Estimates from a network trained on simulations for real and hypothetical materials (not calculations)

[ML-r2SCAN meta-GGA] ZnTlAs (Pnma): predicted direct gap E_g^dir = 0.42 eV
[ML-r2SCAN+rVV10] Cs₁₂Hf₃Se₈S₄ (Cm): predicted direct gap E_g^dir = 2.87 eV
[ML-r2SCAN+rVV10] Na₂SbYCl₆ (R3): predicted direct gap E_g^dir = 3.10 eV
[ML-r2SCAN+D4] CuGa₃O₆ (R3): predicted direct gap E_g^dir = 1.44 eV
[ML-r2SCAN+rVV10] C₁₀H₂₁NO₇ (P2₁): predicted direct gap E_g^dir = 5.35 eV
[ML-HSE06 hybrid DFT] FeCo₄As₄PbO₁₈ (P1̄): predicted direct gap E_g^dir = 2.27 eV
[ML-HSE06 hybrid DFT] TlGaAl₂P₄ (C2/m): predicted direct gap E_g^dir = 1.85 eV
[ML-HSE06 hybrid DFT] NaMo2(PO4)3 (R-3c): predicted direct gap E_g^dir = 1.46 eV
[ML-r2SCAN+rVV10] K₂TiIn₂S₂I₂Cl₆ (C2): predicted direct gap E_g^dir = 1.58 eV
[ML-HSE06 hybrid DFT] Ni9O14 (C2/m): predicted direct gap E_g^dir = 2.16 eV
[ML-LAK] K₂₄Rb₄NaTl₇P₁₂ (Pmmn): predicted direct gap E_g^dir = 0.97 eV
[ML-r2SCAN meta-GGA] Ba₂RaB₆O₁₂ (P1̄): predicted direct gap E_g^dir = 5.31 eV